# Machine-learning estimates for possibly hypothetical materials

[ML-r2SCAN meta-GGA] Ti6AuSn (Pm-3): plasma frequency ω_p = 2.23 eV
[ML-r2SCAN meta-GGA] Ba4CuSc3 (Pmm2): plasma frequency ω_p = 1.56 eV